Estimates for ideal, clean interfaces

Q: What does estimated r2SCAN+rVV10 give for P-3m1 SiTe2(0001) on Im-3m Cs(110)?
A: The W_sep is 0.92 J/m^2.

Q: What does estimated r2SCAN+rVV10 give for hexagonal TaS₂(0001) on top of rhombohedral Ga₃PO₇(112̄0) (remark: this method failed a lab check: work of separation)?
A: The W_sep is 0.59 J/m^2.

Q: What does estimated r2SCAN+rVV10 give for orthorhombic CrB(010) on top of hexagonal YCo₅(101̄0)?
A: The W_sep is 4.68 J/m^2.

Q: What does estimated r2SCAN+rVV10 give for tetragonal MnPt(001) on top of cubic NbN(100)?
A: The W_sep is 2.72 J/m^2.